Approximate values from a learned model (not simulated directly).

## amorphous TiTaZrSi (atomic ratio Ti:Ta:Zr:Si = 55:19:14:12)
ML-r²SCAN results
remark: a learned potential made the glass
density: 7.2 g/cm³

## BiNi3Ti2 [P-3m1, trigonal]
ML-GGA-PBEsol results
estimated band gap: 0.0 eV

## Al5NaS8 [F-43m, cubic], Sr_Na
ML-HSE results
remark: further charges may be stable
transition level above valence band (+1/0): 2.9 eV

## amorphous Si49Ga27Mo24 oxide
ML-r2SCAN with HSE06's shift results
remark: a learned potential made the glass; this method failed a lab check
estimated Tauc gap: 4.3 eV

## GaPd6Se2 [I4mm, tetragonal]
ML-r²SCAN results
shear modulus: 31 GPa

## NiSi64 [R-3m], Al on Ni's site
an ML model of the study of a defect (r2SCAN, against HSE06's band edges) results
remark: further charges may be stable
defect's formation energy in mid-gap, under the growth that favours it: 1.8 eV

## (001)-oriented Ni4Rh surface [I4/m, tetragonal]
ML-r²SCAN results
surface energy: 2.5 J/m²

## IrSi–CdSe (10-10) interface
ML-r²SCAN results
interface energy: 1.5 J/m²

## amorphous Si56Na28Al16 oxide
ML-r2SCAN+rVV10 results
remark: a learned potential made the glass
Young's modulus: 59 GPa

## BeCu2S4Te [Pmn21, orthorhombic], Vac_S[0], S-rich regime
ML-HSE results
defect formation energy: 1.2 eV

## CuGe8Se4Te8 [P2/m, monoclinic]
ML-r2SCAN+rVV10 results
estimated band gap: 0.0 eV

## Hg0.6875Zn0.1875Cd0.125Te/ZnxCd1−xTe (x = 0.0625), strained to CdTe (110)
ML-HSE06 + SOC results
remark: this method failed a lab check
electron barrier from the first layer into the second: 0.8 eV